# A fitted model's guesses for real and hypothetical materials (not simulated directly)

## Ru₆GeBi₁₁ (Cmcm)
ML-r2SCAN results
bulk elastic modulus: 98 GPa

## LaMg₂Ga (Cmcm)
ML-r2SCAN results
average linear thermal expansion coefficient at 300 K: 15.8 10⁻⁶/K

## Cu₂FeGeS₄ (I-4), As_{Ge}
an ML model of the study of a defect (r2SCAN+rVV10, against HSE06's band edges) results
remark: further charges may be stable
E_f(defect) at EF = (EV + EC)/2 for the most favorable chemical potentials: 1.14 eV

## lead (R-3m), silicon dissolved at low concentration
ML-r2SCAN+rVV10 results
impurity solution energy relative to its pure element: 1.11 eV

## barium pyroborate (P2₁/c), at 300 K
ML-r2SCAN results
isotopically pure lattice thermal conductivity: 1.41 W m-1 K-1

## non-crystalline SiSrOxNy (Si:Sr = 62:38, O:N = 72:28)
ML-r2SCAN results
remark: a learned potential made the glass
ΔEf: -2.54 eV/atom

## ScNb₅C₅ (P4mm)
ML-r2SCAN results
bare plasma frequency ωpl: 3.78 eV

## Im-3m Ta(110) on a R3c Ag₃AsS₃(11-20) substrate
ML-r2SCAN+rVV10 results
remark: this method failed a lab check
work of separation (WoS): 3.45 J/m²

## La₄Mg₂Sc₂MnTe₁₂ (Pnma), (001) facet, from the bulk band edges
ML-r2SCAN results
ionisation energy: 5.01 eV

## nickel bromate (P4₁)
ML-PBEsol+U results
low-frequency dielectric constant: 6.6

## ThAsSe (P4/nmm)
ML-r2SCAN results
enthalpy of formation: -1.65 eV/atom

## Ac₃Ni₂Os₄ (I4₁/amd)
ML-r2SCAN results
bulk elastic modulus: 121 GPa

## Fe₆As₂O (C2/m), (310) facet
an ML model of the study of adsorption in HSE06 (starting from r2SCAN's structures) results
energy of adsorption of CO from the Heyd–Scuseria–Ernzerhof (HSE06) functional: -1.53 eV

## YScO3 (Ibca), Br on O's site
ML-HSE06 results
remark: further charges may be stable
(0/+) CTL above the VBM: 4.75 eV

## non-crystalline Si₀.₁₆As₀.₂₅Te₀.₁₂Se₀.₄₇
ML-r2SCAN with HSE06's shift results
remark: a learned potential made the glass; this method failed a lab check
predicted Tauc band gap: 1.53 eV

## Mg4Ir7Ge6 (Im-3m), (100) surface
ML-r2SCAN results
workfunction: 4.24 eV

## K₂BaYSe₃I (P2₁/m)
ML-r2SCAN results
electron effective mass: 0.64 m_0

## P-3m1 PtS₂(0001)/Fm-3m BaS(100) stack, fit 2
ML-r2SCAN+rVV10 with HSE06 band edges results
valence band discontinuity ΔEv (positive if higher in PtS₂): -0.20 eV

## CuSe₂ in contact with SiGe(110)
ML-r2SCAN with HSE06 band edges results
remark: this method failed a lab check
Ec − EF at the interface: 0.52 eV

## CaB2C14 (Cmm2), (132) surface
ML-r2SCAN results
E_surf: 1.67 J/m²

## Ge5Si11 (P1), N on Ge's site
ML-HSE06 results
remark: further charges may be stable
(0/+) CTL above the VBM: 0.09 eV

## non-crystalline Hf₀.₅₅Al₀.₄₅O₁.₇₇₅
ML-r2SCAN+rVV10 results
remark: a learned potential made the glass
E-modulus: 156 GPa

## YGe (Cmcm), (100) facet
ML-r2SCAN results
r²SCAN ΔE_ads(O): -2.09 eV

## Al0.375Ga0.625P0.5Sb0.5/In0.75Al0.25As on InP(001)
ML-HSE06 + SOC results
remark: this method failed a lab check
valence band discontinuity ΔEv (positive if higher in Al₀.₃₇₅Ga₀.₆₂₅P₀.₅Sb₀.₅): 0.21 eV

## Zr₃(AsS₄)₄(S₂)₂ (P-1), (010) facet, from the bulk band edges
ML-r2SCAN results
ionisation energy: 6.17 eV

## HgC₁₂F₂₃ (P-1)
ML-r2SCAN results
predicted energy gap: 3.85 eV

## Fm-3m ErAs(100) on R-3m RbErS2(0001)
ML-r2SCAN+rVV10 with HSE06 band edges results
remark: this method failed a lab check; 4f levels left out
Ec − EF at the interface: 3.05 eV

## La₄CrGa₃FeSi₃C₂ (I-4m2)
ML-r2SCAN results
bare plasma frequency ωpl: 1.72 eV

## Ir₂CuB (Cmcm)
ML-r2SCAN results
enthalpy of formation: -0.13 eV/atom

## CaGa₁₂Cu₂Ni₁₂Pd₂ (P222₁)
ML-r2SCAN results
enthalpy of formation: -0.38 eV/atom

## amorphous Zr52Hf22Si14Al12 oxynitride with 26% N
ML-r2SCAN with HSE06's shift results
remark: a learned potential made the glass; this method failed a lab check
predicted Tauc band gap: 3.76 eV

## Y₆Se₂S₃ (C2/m), (40-3) facet
ML-r2SCAN+rVV10 results
E_surf: 0.85 J/m²